LaYPtCu (Amm2, #38); ML-r²SCAN; Drude plasma frequency: 3.88 eV
BaPd4Ag8 (I4/mmm, #139); ML-r²SCAN; Drude plasma frequency: 4.74 eV
Sr2FeCo3Ge4 (P-4m2, #115); ML-r²SCAN; Drude plasma frequency: 2.24 eV
Mn2Ru6N (P-3m1, #164); ML-r²SCAN; r2SCAN plasma frequency: 3.65 eV
Ba2Rh2Ge (C2/c); ML-r²SCAN; Drude plasma frequency: 2.31 eV
Zr3IrGa3 (Cmcm, #63); ML-r²SCAN; Drude plasma frequency: 3.34 eV
Ca2Be4InCu2Te11 (P1); ML-r²SCAN; Drude plasma frequency: 1.65 eV
Hf3FeCo8 (R3m); ML-r²SCAN; Drude plasma frequency: 2.79 eV
Y2Ni5Ge4 (Fmmm, #69); ML-r²SCAN; Drude plasma frequency: 3.65 eV
Ce5Pd2In4 (Pbam, #55); ML-r²SCAN; Drude plasma frequency: 1.82 eV
Ca2OsN3 (Immm, #71); ML-r²SCAN; Drude plasma frequency: 3.01 eV
LaAu4Ru8 (P-4m2, #115); ML-r²SCAN; Drude plasma frequency: 3.44 eV